Estimated by a model fitted to DFT

## TaGe<sub>2</sub>(10-10) [P6<sub>2</sub>22] deposited on W(110) [Im-3m]
ML-r²SCAN+rVV10 results
W<sub>sep</sub>: 4.1 J m⁻²

## R-3m NiCl2(0001) on I4/mmm SnF4(001)
ML-r²SCAN+rVV10 results
W<sub>sep</sub>: 0.1 J m⁻²

## P63/mmc Cr2AlC(10-10) on Fm-3m Au(110)
ML-r²SCAN+rVV10 results
W<sub>sep</sub>: 2.2 J m⁻²

## HgCdO<sub>2</sub>(100) [C2/m] deposited on AgInS<sub>2</sub>(110) [I-42d]
ML-r²SCAN+rVV10 results
W<sub>sep</sub>: 0.7 J m⁻²

## NbRu(101) [P4/mmm] deposited on WC(10-11) [P-6m2]
ML-r²SCAN+rVV10 results
W<sub>sep</sub>: 4.8 J m⁻²

## Fe<sub>3</sub>Al<sub>2</sub>Si<sub>4</sub>(001) [Cmcm] deposited on HgIn(10-14) [R-3m]
ML-r²SCAN+rVV10 results
W<sub>sep</sub>: 2.1 J m⁻²

## Cr<sub>2</sub>AlC(0001) [P6<sub>3</sub>/mmc] deposited on RbO(011) [Immm]
ML-r²SCAN+rVV10 results
remark: this method failed a lab check: work of separation
W<sub>sep</sub>: 0.8 J m⁻²

## TaMoN(001) [P4/nmm] deposited on ZrAl<sub>3</sub>(001) [I4/mmm]
ML-r²SCAN+rVV10 results
W<sub>sep</sub>: 2 J m⁻²

## NiS(11-20) [R3m] deposited on K<sub>2</sub>O(111) [Fm-3m]
ML-r²SCAN+rVV10 results
remark: this method failed a lab check: work of separation
W<sub>sep</sub>: 0.7 J m⁻²

## TaSi<sub>2</sub>(10-11) [P6<sub>4</sub>22] deposited on Ru(0001) [P6<sub>3</sub>/mmc]
ML-r²SCAN+rVV10 results
W<sub>sep</sub>: 4.6 J m⁻²

## CrB(010) [Cmcm] deposited on KErTe<sub>2</sub>(0001) [R-3m]
ML-r²SCAN+rVV10 results
remark: this method failed a lab check: work of separation
W<sub>sep</sub>: 0.5 J m⁻²

## NbSe<sub>2</sub>(0001) [P6<sub>3</sub>/mmc] deposited on HfW<sub>2</sub>(111) [Fd-3m]
ML-r²SCAN+rVV10 results
W<sub>sep</sub>: 2.8 J m⁻²

## Fm-3m Al(100) on Fd-3m Ge(110)
ML-r²SCAN+rVV10 results
remark: this method failed a lab check: work of separation
W<sub>sep</sub>: 1.8 J m⁻²

## P-3m1 Zr5Te6(10-11) on Fm-3m ThGe(100)
ML-r²SCAN+rVV10 results
W<sub>sep</sub>: 0.9 J m⁻²

## Pd<sub>2</sub>Si(0001)/Zr(0001) interface
ML-r²SCAN+rVV10 results
remark: this method has passed no lab check, and failed one on pairs that react
W<sub>sep</sub>: 3.8 J m⁻²

## NbAs(101) [I4<sub>1</sub>md] deposited on La<sub>2</sub>O<sub>2</sub>S(01-11) [P-3m1]
ML-r²SCAN+rVV10 results
remark: this method failed a lab check: work of separation
W<sub>sep</sub>: 1.2 J m⁻²